Machine-learning estimates, not calculations

{"compound": "Immm V3B4(001) on Pnma PtSi(100)", "method": "estimated r²SCAN+rVV10", "work of separation (WoS) [J/m²]": 4.08}
{"compound": "Mo5Ge3(100)/Ni3Si(100)", "method": "estimated r²SCAN+rVV10", "work of separation (WoS) [J/m²]": 3.8}
{"compound": "Fd-3m La2Sn2O7(100) on P-43m Cu3TaS4(100)", "method": "estimated r²SCAN+rVV10", "work of separation (WoS) [J/m²]": 1.34}
{"compound": "Ag3Sn(001)/VTc(110)", "method": "estimated r²SCAN+rVV10", "work of separation (WoS) [J/m²]": 3.02}
{"compound": "IrO2(100)/In(001)", "method": "estimated r²SCAN+rVV10", "work of separation (WoS) [J/m²]": 2.4}
{"compound": "TaAs(103)/GdNbO4(010)", "method": "estimated r²SCAN+rVV10", "remark": "this method failed a lab check: work of separation", "work of separation (WoS) [J/m²]": 0.83}
{"compound": "Fm-3m ZrO2(111) on F-43m InAs(100)", "method": "estimated r²SCAN+rVV10", "work of separation (WoS) [J/m²]": 0.57}
{"compound": "ScAlO3(001)/RbLaS2(0001)", "method": "estimated r²SCAN+rVV10", "work of separation (WoS) [J/m²]": 0.23}
{"compound": "Pbcn W2C(010) on R-3m LiPb(11-20)", "method": "estimated r²SCAN+rVV10", "work of separation (WoS) [J/m²]": 2.52}
{"compound": "Ga(010) on top of Si-terminated W5Si3-structured W5Si3(110)", "method": "estimated r²SCAN+rVV10", "remark": "this method has passed no lab check, and failed one on pairs that react", "interfacial cleavage energy [J/m²]": 2.02}
{"compound": "NaBr(100)/YSF(10-10)", "method": "estimated r²SCAN+rVV10", "work of separation (WoS) [J/m²]": 0.19}
{"compound": "bcc W(111)/NiTe2(0001)", "method": "estimated r²SCAN+rVV10", "work of separation (WoS) [J/m²]": 2.51}
{"compound": "LaRh(001)/Sn(110)", "method": "estimated r²SCAN+rVV10", "work of separation (WoS) [J/m²]": 2.35}
{"compound": "BaSnF6(11-20)/Cr2O3(0001)", "method": "estimated r²SCAN+rVV10", "work of separation (WoS) [J/m²]": 0.49}
{"compound": "Sr(10-10)/VRh3(100)", "method": "estimated r²SCAN+rVV10", "work of separation (WoS) [J/m²]": 2.47}
{"compound": "P6/mmm VB2(10-12) on P41212 Ti5Si4(101)", "method": "estimated r²SCAN+rVV10", "work of separation (WoS) [J/m²]": 4.06}
{"compound": "NiB(110)/LaN(100)", "method": "estimated r²SCAN+rVV10", "remark": "this method failed a lab check: work of separation", "work of separation (WoS) [J/m²]": 2.71}
{"compound": "Cu2ZnGeSe4(001)/ZnAl2O4(100)", "method": "estimated r²SCAN+rVV10", "work of separation (WoS) [J/m²]": 1.24}
{"compound": "R-3 Pd20Te7(11-20) on P-3m1 La2O3(0001)", "method": "estimated r²SCAN+rVV10", "remark": "this method failed a lab check: work of separation", "work of separation (WoS) [J/m²]": 0.85}
{"compound": "AcH2(110)/Ti3Al(0001)", "method": "estimated r²SCAN+rVV10", "work of separation (WoS) [J/m²]": 1.72}
{"compound": "Ta2GaC(0001)/BaMoO4(101)", "method": "estimated r²SCAN+rVV10", "remark": "this method failed a lab check: work of separation", "work of separation (WoS) [J/m²]": 1.14}
{"compound": "Al(111)/CoGa(110)", "method": "estimated r²SCAN+rVV10", "work of separation (WoS) [J/m²]": 2.71}
{"compound": "YbSi2(11-20)/NbO(100)", "method": "estimated r²SCAN+rVV10", "work of separation (WoS) [J/m²]": 2.91}
{"compound": "LuPd(111)/NbSe2(0001)", "method": "estimated r²SCAN+rVV10", "work of separation (WoS) [J/m²]": 2.26}